Rough figures, taken from calculations and perturbed at random.

Property: pair binding energy for V_O^{0} + V_O^{+2} ⇌ (V_O–V_O)^{+2} (energy released on pairing); system: the (V_O–V_O) defect complex in InGaZnO4 (P2/m, compositionally ordered alloy); approximate HSE06 value: 0.21 eV.
Here the per-defect segregation energy for a Σ5(210) grain boundary in Cu with Si in hole 1 is given by approximate r2SCAN (Ansatz, relaxing) as about -0.2 eV.
When the Mn–vacancy pair moving on the Au sublattice in fcc Au (Fm-3m) is treated with approximate r2SCAN, the formation energy ΔE_f per vacancy is 0.6 eV.
For reference, the approximate r2SCAN migration barrier for 3D percolation for the vanadium–vacancy pair moving on the Ti sublattice in rock salt TiC (Fm-3m) (remark: The search reached its limit of time before it had tried every likely hop, so a lower path is likelier than usual; The C atoms round a vacancy of Ti can bond to each other in many ways, of which a search meets only some) is 5.40 eV.
Method: approximate HSE06; property: pair binding energy for E_F = E_v + E_g/2 (energy released on pairing); structure: the (Te_Si–H_i) defect complex in diamond cubic Si (Fd-3m); value: about 1.8 eV.
Within the approximate r2SCAN+rVV10 with HSE06 band edges approximation, the CBM of PtTeS relative to Mo0.75W0.25S2 for PtTeS on Mo0.75W0.25S2 takes the value -1.3 eV.
The entry for the Al–vacancy pair moving on the Si sublattice in 3C-SiC (F-43m, 1- charge state) (remark: The program warned of excitonic_instability at the lowest form or on the highest hop, so an electronic state may not be the lowest; At the highest saddle the closed shell isn't the lowest electronic state; If the spin changes on the way, to 2 unpaired electrons, the barrier in r2SCAN could be as low as 4.79 eV; If the spin changes on the way, to 2 unpaired electrons, the barrier in HSE06 could be as low as 5.42 eV) records the approximate r2SCAN migration barrier for 3D percolation as 5.25 eV.
At the approximate HSE06 level, the dopant energy at the interface relative to that in bulk In0.25Ga0.75N for S in place of N at the interface of In0.25Ga0.75N on GaN(0001) (2.85×10¹⁴ per cm²) is about -0.10 eV.
Q: What is the approximate r2SCAN [0 1 0] migration barrier for diffusion of interstitial S in ordered crystalline InGaZnO4 (P2/m, neutral charge state)? A: about 0.91 eV.
Next is In on Cd's site next to P on Te's site in zinc-blende CdTe (F-43m), where approximate HSE06 puts the pair binding energy for neutral pair from neutral constituents (energy released on pairing) at about 1.7 eV.
Approximate r2SCAN puts the pair binding energy for F_O^{+1} + Ge_Si^{0} ⇌ (F_O–Ge_Si)^{+1} (energy released on pairing) for the (F_O–Ge_Si) defect complex in α-quartz SiO2 (P3221) at about 0.27 eV.
For the work of adhesion W_adh for rigid separation of the TaC(100)/ML ZrSe3 contact (remark: the sheet didn't stay whole), approximate r2SCAN+rVV10 yields about 0.61 J m-2.
